Surrogate-model predictions for materials that may not exist (not simulated directly).

When CdSe/In0.9375Ga0.0625As0.1875P0.8125, pseudomorphic on InP(001) is calculated with ML-HSE06 + spin-orbit coupling (remark: this method failed a lab check), the valence band offset E_v(CdSe) − E_v(In0.9375Ga0.0625As0.1875P0.8125) is -0.4 eV.